Estimates for ideal, clean interfaces

| Crystal | Method | Remark | Work of separation [J m⁻²] |
|---|---|---|---|
| Ca(111) deposited on TaN(001) (rock salt structure) | surrogate r2SCAN+rVV10 | this method has passed no lab check, and failed one on pairs that react | 1.53 |
| P4/mmm NbIr(101) on P-3m1 AgScSe2(10-10) | surrogate r2SCAN+rVV10 | this method failed a lab check: work of separation | 2.22 |
| I4/m Nb4N5(100) on P42/mnm CrO2(100) | surrogate r2SCAN+rVV10 | - | 2.42 |
| Cs(110)/ZrTe(11-20) | surrogate r2SCAN+rVV10 | - | 0.55 |
| VIr3(110)/In6S7(101) | surrogate r2SCAN+rVV10 | this method failed a lab check: work of separation | 2.62 |
| RuTe2(110)/BaCeO3(001) | surrogate r2SCAN+rVV10 | - | 0.87 |
| Er2O2Se(0001)/BaO(100) | surrogate r2SCAN+rVV10 | - | 0.62 |
| MgB9N(10-11)/Sr2Sn(101) | surrogate r2SCAN+rVV10 | - | 2.21 |
| TiB(001)/Ti5Te4(110) | surrogate r2SCAN+rVV10 | - | 1.88 |
| Cu2HgSiTe4(001)/SiSe2(010) | surrogate r2SCAN+rVV10 | - | 0.43 |
| R3c BiFeO3(11-20) on P21/c Ca3WO6(010) | surrogate r2SCAN+rVV10 | - | 2.55 |
| Fddd RuAl2(001) on P-3m1 Ge2As2Te5(0001) | surrogate r2SCAN+rVV10 | - | 1.26 |
| SmRh(100)/NiF2(100) | surrogate r2SCAN+rVV10 | this method failed a lab check: work of separation | 1.74 |
| Pnma Cr3C(010) on P63/mmc Ti3AlC2(0001) | surrogate r2SCAN+rVV10 | - | 5.31 |
| SrHg(100)/Zr5Te4(110) | surrogate r2SCAN+rVV10 | - | 1.11 |
| F-43m GaAs(110) on P63/mmc SrAgP(10-10) | surrogate r2SCAN+rVV10 | - | 0.55 |
| MgTe(11-20)/ZnAs2(100) | surrogate r2SCAN+rVV10 | - | 0.8 |
| TiSi2(010) (Cmcm)/Pt2B(0001) | surrogate r2SCAN+rVV10 | - | 3.95 |
| Ni2Ge(001)/BeS(100) | surrogate r2SCAN+rVV10 | this method failed a lab check: work of separation | 1.77 |
| ZrB12(111)/TaN(10-10) (P-62m) | surrogate r2SCAN+rVV10 | - | 5.08 |
| Nb3Si2(110)/InGaP2(100) [zincblende (110)] | surrogate r2SCAN+rVV10 | this method failed a lab check: work of separation | 2.99 |
| ErMg(110)/TcP3(100) | surrogate r2SCAN+rVV10 | this method failed a lab check: work of separation | 3.17 |
| NbGa3(001)/RbNdSe2(10-14) | surrogate r2SCAN+rVV10 | this method failed a lab check: work of separation | 0.85 |
| Rh(110)/Cu(110) | surrogate r2SCAN+rVV10 | - | 4.06 |
| Ca4P2O(001)/PbCl2(001) | surrogate r2SCAN+rVV10 | - | 0.61 |
| CoSi2(110)/Bi2Sn2O7(110) | surrogate r2SCAN+rVV10 | this method failed a lab check: work of separation | 1.68 |
| HfB12(100)/LaZn5(10-10) | surrogate r2SCAN+rVV10 | - | 3.18 |
| Nb3Se4(11-20)/TaS2(0001) | surrogate r2SCAN+rVV10 | - | 0.42 |
| KAs(001)/AlSb(110) | surrogate r2SCAN+rVV10 | - | 0.44 |
| Rb2PtCl6(111)/CaMg2Bi2(0001) | surrogate r2SCAN+rVV10 | - | 0.61 |
| IrF3(10-11)/PtS(110) | surrogate r2SCAN+rVV10 | - | 1.49 |
| BaAg2(011)/Ni3Si(100) | surrogate r2SCAN+rVV10 | - | 2.39 |